Surrogate-model predictions

With surrogate HSE06, we obtain for the B-on-Hf substitution with substitutional Si on the Hf site as its nearest neighbour in monoclinic HfO2 in P21/c a complex binding energy for total charge -1 of 0.91 eV.
Calculations on B on Mo's site next to Cu on Mo's site in 2H-MoS2 in P63/mmc with ML-estimated HSE06 yield a binding energy with the Fermi level at the conduction band's bottom of -1.07 eV.
With estimated HSE06, we obtain for F substituting for O paired with interstitial Li in wurtzite ZnO a binding energy (positive if they attract) (F_O(+1) + Li_i(+1) → F_O–Li_i(+2)) of -0.54 eV.
Calculations on a complex of a Co_i interstitial and a Na_i interstitial in fluorite CaF2 with surrogate HSE06 yield a binding energy (Fermi level at mid-gap) of -0.26 eV.
Calculations on the nearest-neighbour pair of a single F atom replacing O and the Ga-on-O substitution in HfZrO4 in Pc (an ordered alloy) with estimated HSE06 yield a binding energy, neutral complex from neutral partners of 2.66 eV.
With ML-HSE06, we obtain for the V_Al-As_i complex in zinc-blende AlAs in F-43m a binding energy at E_F = the conduction band's bottom of 0.57 eV.
Calculations on Be at an interstitial site with Mg at a site normally held by In as its nearest neighbour in zinc-blende InP with ML-predicted HSE06 yield a binding energy (positive if they attract) (between neutral defects) of 2.26 eV.
Calculations on the Si_Ga-Li_i pair in cubic GaAs with ML-predicted HSE06 yield a binding energy (positive if they attract) (Si_Ga(+1) + Li_i(+1) → Si_Ga–Li_i(+2)) of -0.38 eV.
Calculations on a nearest-neighbor pair of tantalum in place of one silicon atom and magnesium substituting for silicon in β-Si3N4 with ML-estimated HSE06 yield a binding energy in the neutral charge state of 4.18 eV.
With ML-HSE06, we obtain for Mg at a site normally held by Ga with one Ta atom in place of a host Ga atom as its nearest neighbour in β-Ga2O3 in C2/m a binding energy (positive if they attract) (Mg_Ga(-1) + Ta_Ga(+2) → Mg_Ga–Ta_Ga(+1)) of 0.98 eV.
With ML-HSE06, we obtain for the N_Si-Ti_Si complex in silicon a reaction energy gain for N_Si(-1) + Ti_Si(0) → N_Si–Ti_Si(-1) of 1.17 eV.
With surrogate HSE06, we obtain for the first-neighbour pair formed by substitutional Zn on the In site and substitutional Ta on the Ga site in CuAu-I ordered InGaAs2 in P-4m2 (an ordered alloy) a binding energy (positive if they attract) (Ta_Ga(+1) + Zn_In(-1) → Ta_Ga–Zn_In(0)) of 0.34 eV.
Calculations on the nearest-neighbour configuration of O substituting for C and Sb on the C sublattice in 3C-SiC in F-43m with ML-estimated HSE06 yield an energy released by the reaction O_C(0) + Sb_C(+1) → O_C–Sb_C(+1) of 1.25 eV.
Calculations on the Nb-on-Al substitution with the O interstitial as its nearest neighbour in α-Al2O3 with ML-HSE06 yield a defect-pair binding energy for Nb_Al(+2) + O_i(0) → Nb_Al–O_i(+2) of 0.34 eV.
With ML-predicted HSE06, we obtain for K occupying one In site and Sc at a site normally held by In side by side in bixbyite In2O3 in Ia-3 a binding energy when E_F lies at the host's own trapped hole's level of 0.2 eV.
Calculations on Ga in place of one Sn atom paired with a Cl atom at an interstitial site in rutile SnO2 with ML-predicted HSE06 yield a binding energy (positive if they attract) (Ga_Sn(0) + Cl_i(+1) → Ga_Sn–Cl_i(+1)) of 1.17 eV.
Calculations on F on O's site next to interstitial Na in α-quartz SiO2 with surrogate HSE06 yield a binding energy (attraction positive) for F_O(-1) + Na_i(-1) → F_O–Na_i(-2) of 0.1 eV.
Calculations on the 1NN complex of Zn at a site normally held by Ga with one Cd atom in place of a host Ga atom in wurtzite GaN with ML-HSE06 yield an association energy for Cd_Ga(0) + Zn_Ga(0) → Cd_Ga–Zn_Ga(0) of 0.36 eV.
Calculations on a complex of a nitrogen interstitial and a Ni_i interstitial in quartz-type GeO2 with ML-HSE06 yield an energy released by the reaction N_i(-2) + Ni_i(0) → N_i–Ni_i(-2) of 0.85 eV.
With ML-predicted HSE06, we obtain for Mn occupying one B site paired with W on the B sublattice at nearest-neighbour distance in zinc-blende BAs a defect-pair binding energy for Mn_B(0) + W_B(0) → Mn_B–W_B(0) of 0.33 eV.
With estimated HSE06, we obtain for Ga occupying one Ti site immediately neighbouring the Zn-on-Ti substitution in anatase (TiO2) a charge-neutral pair binding energy of 0.63 eV.
Calculations on a vacancy on the La sublattice with Al at a site normally held by La as its nearest neighbour in rhombohedral perovskite LaAlO3 with ML-estimated HSE06 yield a binding energy, neutral complex from neutral partners of 0.75 eV.
With surrogate HSE06, we obtain for a zinc interstitial beside an extra, interstitial nickel atom in sphalerite ZnTe a charge-conserving binding energy for Ni_i(0) + Zn_i(0) → Ni_i–Zn_i(0) of 0.37 eV.
Calculations on the nearest-neighbour configuration of the V_Sc defect and a vacant Sc site in C-type Sc2O3 with estimated HSE06 yield a neutral binding energy of 1.58 eV.
Calculations on the V_C-Cl_i pair in diamond (C) with estimated HSE06 yield a binding energy (positive if they attract) (Fermi level at mid-gap) of 7.7 eV.
Calculations on a complex of copper substituting for yttrium and niobium in place of one yttrium atom in bixbyite Y2O3 with ML-estimated HSE06 yield a charge-conserving binding energy for Cu_Y(-1) + Nb_Y(+2) → Cu_Y–Nb_Y(+1) of 1.01 eV.
With ML-estimated HSE06, we obtain for the nearest-neighbour pair of the Al_Hf substitutional defect and a vacant O site in HfSiO4 in I41/amd a binding energy (positive if they attract) (between neutral defects) of 3.22 eV.
Calculations on As on Sr's site next to C on Ti's site in antiferrodistortive SrTiO3 with ML-predicted HSE06 yield a Fermi-level-dependent binding energy at the host's own trapped hole's level of 0.69 eV.
Calculations on an Y_La substitution paired with a Cu atom at an interstitial site in hexagonal La2O3 with ML-estimated HSE06 yield a binding energy (positive if they attract) (Y_La(0) + Cu_i(+3) → Y_La–Cu_i(+3)) of 0.38 eV.
Calculations on an Ag_Sn substitution next to a beryllium interstitial in litharge-type SnO with ML-HSE06 yield a binding energy for all-neutral constituents of 1.37 eV.
With estimated HSE06, we obtain for one Ba atom in place of a host Zr atom and Ca on the Zr sublattice side by side in monoclinic ZrO2 a binding energy evaluated at mid-gap of -0.45 eV.
Calculations on a nearest-neighbor pair of an extra, interstitial Li atom and Cl at a N site in wurtzite AlN with surrogate HSE06 yield a binding energy for Cl_N(+2) + Li_i(+1) → Cl_N–Li_i(+3) of -0.99 eV.